These calculated values have been blurred a little, so none is exact

{"compound": "wurtzite AlN", "space_group": "P63mc", "system": "Ti on Al's site next to Zn on Al's site", "method": "approximate HSE06 hybrid DFT", "pairing energy (positive means attraction) for (Ti_Al–Zn_Al)• formed from Ti_Al• + Zn_Al× [eV]": 0.34}
{"compound": "HfZrO4", "space_group": "Pc", "system": "(La_Hf–V_O) defect complex, ordered mixed crystal", "method": "approximate HSE06 hybrid DFT", "donor level (+/0) above Ev [eV]": 3.6}
{"compound": "β-Ga2O3", "space_group": "C2/m", "system": "Pt_i diffusion, neutral", "method": "approximate HSE06 hybrid DFT", "migration barrier Em in the [0 1 0] direction [eV]": 0.55}
{"compound": "zinc-blende GaAs", "space_group": "F-43m", "system": "(N_As–V_As) defect complex", "method": "approximate HSE06 hybrid DFT", "remark": "N_As–v_As can rearrange into a lower defect; v_As can rearrange into a lower defect", "pairing energy (positive means attraction) for (N_As–V_As)′ formed from N_As× + V_As′ [eV]": 0.5}